A fitted model's guesses for possibly hypothetical materials (not simulated directly):

Crystal  Method  ΔG_seg at grain boundaries [eV]
lead in iridium at 600 K  ML-r2SCAN  -1.31